Machine-learning estimates, not calculations

Crystal, Theory, Remark, Work of separation [J/m²]
trigonal Ge2As2Te5 (0001)/tetragonal AgInSe2 (101) interface, ML-predicted r2SCAN+rVV10, -, 0.28
hexagonal LiPd (10-10)/orthorhombic KCuO2 (110) interface, ML-predicted r2SCAN+rVV10, this method failed a lab check: work of separation, 1.28
Cmcm YSi(010) on P-62m TaN(11-20), ML-predicted r2SCAN+rVV10, -, 2.63
Al(001) on NiGe(210) (MnP structure), ML-predicted r2SCAN+rVV10, "this method has passed no lab check, and failed one on pairs that react", 2.26
C54 RuAl2 (001)/cubic Mg2Sn (111) interface, ML-predicted r2SCAN+rVV10, -, 1.67
Fd-3m YPt2(110) on P21/m ZrS3(001), ML-predicted r2SCAN+rVV10, this method failed a lab check: work of separation, 1.79
Sc (0001)/IrO2 (101) interface, ML-predicted r2SCAN+rVV10, "this method has passed no lab check, and failed one on pairs that react", 6.74
NaCl-type InTe (111)/cubic VH2 (111) interface, ML-predicted r2SCAN+rVV10, -, 0.9
K (110)/OsO2 (110) interface, ML-predicted r2SCAN+rVV10, "this method has passed no lab check, and failed one on pairs that react", 1.42
Im-3m Fe(111) on P4/mmm MnAl(001), ML-predicted r2SCAN+rVV10, -, 4.53
face-centered cubic Al (110)/cubic MnS (100) interface, ML-predicted r2SCAN+rVV10, this method failed a lab check: work of separation, 0.85
L12 NbRh3 (100)/cubic HoTl (111) interface, ML-predicted r2SCAN+rVV10, -, 3.75
α-Ti3AlC2 (0001)/rhombohedral Ba2NF (0001) interface, ML-predicted r2SCAN+rVV10, this method failed a lab check: work of separation, 1.53
tetragonal Sn (100)/orthorhombic TiGe2 (010) interface, ML-predicted r2SCAN+rVV10, -, 1.29
hexagonal YGa2 (0001)/tetragonal Ba2HfS4 (001) interface, ML-predicted r2SCAN+rVV10, this method failed a lab check: work of separation, 1.2
cubic Laves phase NdMg2 (111)/trigonal SrZn2As2 (0001) interface, ML-predicted r2SCAN+rVV10, this method failed a lab check: work of separation, 1.88
hexagonal YCu5 (0001)/hexagonal BaAg5 (0001) interface, ML-predicted r2SCAN+rVV10, -, 2.52
RuAl (110)/MoO2 (100) interface, ML-predicted r2SCAN+rVV10, "this method has passed no lab check, and failed one on pairs that react", 2.18
tetragonal Ta2B (101)/tetragonal TeO2 (101) interface, ML-predicted r2SCAN+rVV10, this method failed a lab check: work of separation, 4.1
monoclinic Pt5Se4 (001)/orthorhombic Sb2S3 (100) interface, ML-predicted r2SCAN+rVV10, this method failed a lab check: work of separation, 0.45
Fddd Ag2SeO4(001) on Fm-3m PbSe(100), ML-predicted r2SCAN+rVV10, -, 0.69
Ta(110) on Bi2O3(010) (bismite structure), ML-predicted r2SCAN+rVV10, this method failed a lab check: a work of adhesion's change between two substrates, 2.17
tetragonal NbAs (103)/cubic MgPd (111) interface, ML-predicted r2SCAN+rVV10, -, 2.16
body-centered cubic W (110)/hexagonal Dy (0001) interface, ML-predicted r2SCAN+rVV10, -, 3.67